At the ML-GW (G₀W₀@r²SCAN) level, In2SiMoO8 (space group I-4) shows an estimated band gap of 3.69 eV.

At the ML-HSE level, La(IO3)3 (space group Cc) shows an estimated band gap of 4.88 eV.

At the ML-HSE level, SrNdSi4 (space group I-4m2) (remark: 4f levels left out) shows an estimated band gap of 0.00 eV.

At the ML-G0W0 with spin-orbit coupling level, BaAl2SiS6 (space group P1) shows an estimated band gap of 4.93 eV.

According to ML-HSE, K5Ba4Fe4O16 (space group Cmcm) has an estimated band gap of 0.81 eV.

According to ML-HSE, KAgTe2F10 (space group F-43m) has an estimated band gap of 5.61 eV.

According to ML-HSE, C19H16N4O (space group Cc) has an estimated band gap of 3.52 eV.

At the ML-HSE level, Al5Si4C4N5 (space group Cmc2_1) shows an estimated band gap of 3.60 eV.

According to ML-HSE, SrSbF (space group P2_1/m) has an estimated band gap of 0.00 eV.

At the ML-HSE level, MnBi2SnO6 (space group R3) shows an estimated band gap of 3.29 eV.

According to ML-GW (G₀W₀@r²SCAN), zinc metasilicate (space group Cm) has an estimated band gap of 6.67 eV.

According to ML-HSE, DyBiSe3 (space group R3m) (remark: 4f levels left out) has an estimated band gap of 1.60 eV.

According to ML-HSE, Na2ZnSi2P4 (space group P1) has an estimated band gap of 1.84 eV.

According to ML-HSE, BaGe2P2 (space group P4_2mc) has an estimated band gap of 1.17 eV.

At the ML-DD-r²SCANH with spin-orbit coupling level, W3Se2S4 (space group P-421m) shows an estimated band gap of 1.43 eV.

According to ML-HSE, Gd3AuO6 (space group P-1) has an estimated band gap of 3.42 eV.

According to ML-G0W0 with spin-orbit coupling, DyY2O3(OH)Se (space group R-3m) (remark: 4f levels left out) has an estimated band gap of 3.66 eV.

At the ML-HSE level, Ra12In11Bi4O11 (space group I-4) shows an estimated band gap of 0.00 eV.

According to ML-HSE, Ca4ZnSe5 (space group R3m) has an estimated band gap of 2.53 eV.

At the ML-HSE level, LiBe2AlS4 (space group P2_1/c) shows an estimated band gap of 4.60 eV.

According to ML-HSE, CdAl2Cl8 (space group Pc) has an estimated band gap of 5.55 eV.

According to ML-HSE, Na3NiCr3S8 (space group R-3m) has an estimated band gap of 0.04 eV.

At the ML-HSE level, Fe3CoBi3Sb2Br2O12 (space group P1) shows an estimated band gap of 2.22 eV.

According to ML-HSE, Rb6Sr3Ge3S4O24 (space group C2/m) has an estimated band gap of 5.42 eV.